# Machine-learning estimates for possibly hypothetical materials

With ML-r2SCAN+rVV10, we obtain for SrI₂ (strontium iodide) (space group P3m1) (for T = 300 K) an isotopically pure lattice thermal conductivity of 1.14 W/(m K). Calculations on Ba2 Ca1 La2 O12 W2 (space group R3̄) (for T = 300 K) with ML-r2SCAN yield an isotopically pure lattice thermal conductivity of 2.15 W/(m K). Calculations on Li1 Se2 Tl1 (space group Pna2₁) with ML-r2SCAN+rVV10 yield a mean lattice thermal conductivity with one isotope of each element at 300 K by the Boltzmann equation in r2SCAN of 1.90 W/(m K). Calculations on O10 P3 V1 (space group C2/m) (for T = 300 K) with ML-r2SCAN yield an isotopically pure lattice thermal conductivity of 3.8 W/(m K). With ML-r2SCAN+rVV10, we obtain for O7 Sb2 Sn1 (space group P2₁/c) a mean lattice thermal conductivity with one isotope of each element at 300 K by the Boltzmann equation in r2SCAN of 15.3 W/(m K). Calculations on Sn1 Te4 Zr1 (space group Cmc2₁) with ML-r2SCAN+rVV10 yield a mean lattice thermal conductivity with one isotope of each element at 300 K by the Boltzmann equation in r2SCAN of 2.74 W/(m K). Calculations on Ag9 Cd3 S13 Sb3 Sn1 (space group R3c) with ML-r2SCAN yield a mean lattice thermal conductivity with one isotope of each element at 300 K by the Boltzmann equation in r2SCAN of 0.36 W/(m K). With ML-r2SCAN, we obtain for Al4 Rh2 S9 (space group P6₃22) a mean lattice thermal conductivity with one isotope of each element at 300 K by the Boltzmann equation in r2SCAN of 9.3 W/(m K). With ML-r2SCAN+U, we obtain for O6 Si1 Te1 V2 (space group P1) (for T = 300 K) an isotopically pure lattice thermal conductivity of 6.7 W/(m K). With ML-r2SCAN, we obtain for Ba1 N3 Nb2 O9 Ta3 (space group Pnma) (temperature: 300) a mean lattice thermal conductivity with one isotope of each element at 300 K by the Boltzmann equation in r2SCAN of 3.00 W/(m K). With ML-r2SCAN, we obtain for Gd2O2(CO3) (space group Cmcm) (temperature: 300) a mean lattice thermal conductivity with one isotope of each element at 300 K by the Boltzmann equation in r2SCAN of 2.85 W/(m K). Calculations on Al1 Ge1 H4 N1 O4 (space group I4̄) with ML-r2SCAN yield a mean lattice thermal conductivity with one isotope of each element at 300 K by the Boltzmann equation in r2SCAN of 6.6 W/(m K). With ML-r2SCAN+rVV10, we obtain for As4 Cd3 P6 Sn4 (space group C2) (temperature: 300) a mean lattice thermal conductivity with one isotope of each element at 300 K by the Boltzmann equation in r2SCAN of 5.3 W/(m K). With ML-r2SCAN, we obtain for Cu1 Sc1 Te2 (space group P3m1) (for T = 300 K) an isotopically pure lattice thermal conductivity of 3.7 W/(m K). Calculations on Ba2CuO2F2 (space group C2/m) (at 300 K) with ML-r2SCAN yield an isotopically pure lattice thermal conductivity of 3.6 W/(m K). With ML-r2SCAN, we obtain for Ca3 Hf2 N6 Zr1 (space group C2/m) (for T = 300 K) an isotopically pure lattice thermal conductivity of 9.8 W/(m K). With ML-r2SCAN+rVV10, we obtain for Rb6Si3Ge2Te3Se3S7 (space group P2) (at 300 K) an isotopically pure lattice thermal conductivity of 0.42 W/(m K). With ML-r2SCAN+rVV10, we obtain for As3 Ge2 Mg2 P1 (space group C2) a mean lattice thermal conductivity with one isotope of each element at 300 K by the Boltzmann equation in r2SCAN of 14.6 W/(m K). Calculations on Ag1 Ba1 P1 (space group P6₃/mmc) (for T = 300 K) with ML-r2SCAN+rVV10 yield an isotopically pure lattice thermal conductivity of 4.3 W/(m K). With ML-r2SCAN+rVV10, we obtain for In2 Se3 Zn1 (space group R3m) (for T = 300 K) an isotopically pure lattice thermal conductivity of 5.3 W/(m K). Calculations on Al2 S5 Sr1 Zn1 (space group P2₁/c) with ML-r2SCAN yield a mean lattice thermal conductivity with one isotope of each element at 300 K by the Boltzmann equation in r2SCAN of 1.28 W/(m K). Calculations on Ba2 Cd1 S3 (space group Pnma) (temperature: 300) with ML-r2SCAN+rVV10 yield a mean lattice thermal conductivity with one isotope of each element at 300 K by the Boltzmann equation in r2SCAN of 1.96 W/(m K). Calculations on C2 Li2 Mg1 O6 (space group P1) (for T = 300 K) with ML-r2SCAN yield an isotopically pure lattice thermal conductivity of 4.5 W/(m K). With ML-r2SCAN+rVV10, we obtain for Ge2 Li6 S6 Se3 Sn1 (space group P6₁) a mean lattice thermal conductivity with one isotope of each element at 300 K by the Boltzmann equation in r2SCAN of 2.59 W/(m K). Calculations on Y2Ge2O7 (space group P41212) (at 300 K) with ML-r2SCAN yield an isotopically pure lattice thermal conductivity of 4.5 W/(m K). With ML-r2SCAN+U, we obtain for Fe2CuNiC4O12 (space group P-1) (at 300 K) an isotopically pure lattice thermal conductivity of 6.1 W/(m K). With ML-r2SCAN+rVV10, we obtain for Na1 Se2 Tm1 (space group R3̄m) (for T = 300 K) an isotopically pure lattice thermal conductivity of 4.2 W/(m K). Calculations on Cd14 O23 Pt7 Ti1 (space group Pna2₁) with ML-r2SCAN yield a mean lattice thermal conductivity with one isotope of each element at 300 K by the Boltzmann equation in r2SCAN of 3.5 W/(m K). Calculations on RbMg4As3 (space group P4/mmm) (at 300 K) with ML-r2SCAN yield an isotopically pure lattice thermal conductivity of 2.46 W/(m K). With ML-r2SCAN, we obtain for RbBeCrS3 (space group Cmcm) (at 300 K) an isotopically pure lattice thermal conductivity of 6.0 W/(m K). With ML-r2SCAN, we obtain for As2 Ge1 O12 Pb2 Si1 (space group R3̄m) (for T = 300 K) an isotopically pure lattice thermal conductivity of 5.9 W/(m K). Calculations on Ca3 O20 Se2 Te3 Zn2 (space group P1̄) with ML-r2SCAN yield a mean lattice thermal conductivity with one isotope of each element at 300 K by the Boltzmann equation in r2SCAN of 1.48 W/(m K).